Estimates for ideal, clean interfaces

L12 ScRh₃(100) on top of tetragonal YSi₂(103); ML-estimated r²SCAN+rVV10; work of separation (WoS): 5.33 J m-2
B₂₇-TiB(101) on top of tetragonal TiGa₃(001); ML-estimated r²SCAN+rVV10; work of separation (WoS): 3.93 J m-2
P-3m1 MgBr2(0001) on P63/mmc K3Sb(0001); ML-estimated r²SCAN+rVV10; work of separation (WoS): 0.22 J m-2
tetragonal AlInAs₂(112) [zincblende (110)] on top of mullite-type Bi₂Al₄O₉(100); ML-estimated r²SCAN+rVV10; work of separation (WoS): 0.77 J m-2
R-3m RbYS2(10-14) on F-43m InP(110); ML-estimated r²SCAN+rVV10; work of separation (WoS): 0.59 J m-2
hexagonal V₂AlC(0001) on top of tetragonal Ba₂PbO₄(001); ML-estimated r²SCAN+rVV10 (remark: this method failed a lab check: work of separation); work of separation (WoS): 3.71 J m-2
cubic GaP(100) on top of rhombohedral MoS₂(0001); ML-estimated r²SCAN+rVV10; work of separation (WoS): 0.3 J m-2
orthorhombic Hf₃AlN(010) on top of cubic Cu₃Au(110); ML-estimated r²SCAN+rVV10; work of separation (WoS): 4.08 J m-2
α-Pt₂Si(101) on top of hexagonal NbSe₂(0001); ML-estimated r²SCAN+rVV10; work of separation (WoS): 1.13 J m-2
hexagonal TiB₂(0001) on top of TiO₂(101) (I4₁/amd); ML-estimated r²SCAN+rVV10 (remark: this method failed a lab check: work of separation); work of separation (WoS): 3.32 J m-2
hexagonal Pm(0001) on top of tetragonal Co₂B(211); ML-estimated r²SCAN+rVV10; work of separation (WoS): 3.6 J m-2
tetragonal BaSe₃(100) on top of rhombohedral KYS₂(0001); ML-estimated r²SCAN+rVV10; work of separation (WoS): 0.4 J m-2